The numbers that follow are not calculations or measurements: all are machine-learned estimates of what the specified method would give. Some random noise has been added.

Turning to interstitial Pd as a nearest neighbour of one Se atom in place of a host N atom in cubic BN (remark: all defects neutral), the ML-estimated HSE06 pair binding energy amounts to about 0.61 eV.
In this work, the bulk-to-interface transfer energy (dopant energy at the best interface site minus that in the semiconductor) for the Pd_i defect at the interface of Si(001) with an overlayer of VGe2 (remark: an idealized interface) at the ML-estimated r2SCAN level is -1.75 eV.
Entry for one vanadium atom in an interstitial position attached to a vacant site bordered by four Te in substitutional positions in Ge: ML-estimated HSE06 interstitial trapping energy (energy before capture minus energy after, neutral charge states throughout) = about 1.3 eV.
Modelling Co(0001) deposited over a sheet density of 6.3e14 B atoms per cm² on ThO2(111) (fluorite structure) (remark: not checked against measurements) with ML-estimated r2SCAN, one finds that the impurity-modified work of separation is 1.8 J/m².
With the ML-estimated HSE06 functional, the pair binding energy for N at an interstitial site and Te at a site normally held by O on neighbouring sites in InGaZnO4 (remark: all defects neutral) works out to 0.4 eV.
If you need the pair dissociation energy (energy needed to split the neutral pair into isolated neutral defects) for N at a site normally held by As next to the O_As substitutional defect in AlAs, ML-estimated HSE06 gives about 0.80 eV.
The table lists the ML-estimated HSE06 neutral-pair binding energy (positive when the pair is more stable than its separate neutral parts) for a pair of adjacent defects in MgO (Fm-3m) comprising one Co atom in an interstitial position and Na at a site normally held by Mg as about 4.64 eV.
At the ML-estimated r2SCAN level, the bulk-to-interface segregation energy for the Mg-on-Si substitution at the plane of contact between YPb2 and Si(001) (remark: an idealized interface) is -2.55 eV.
The table lists the ML-estimated r2SCAN interfacial work of separation for Os(0001) bonded to rutile-type TiO2(100) with 8.9 N atoms per square nanometre in between (remark: not checked against measurements) as 0.1 J/m².
System: a layer of Sb(0001) on a substrate of fluorite-type CoSi2(110) with O at a coverage of 2.29 ML sandwiched between them (remark: this method has passed no lab check, and failed one on pairs that react); functional: ML-estimated r2SCAN+rVV10; impurity-modified work of separation: about 0.3 J/m².
Checked the ML-estimated r2SCAN interface segregation energy (referenced to the dopant inside the semiconductor, negative if the best interface site attracts it) for an interstitial W atom in the interfacial region of PdGa5/Si(110) (remark: an idealized interface) and got -2.35 eV.
